Ca9Ge3La3O6SnTe2 [Pm] by ML-r2SCAN+rVV10 → elastic constant (C33) 105 GPa
BaGe2O5Sm [P4/nmm] by ML-r2SCAN+U → elastic constant (C33) 141 GPa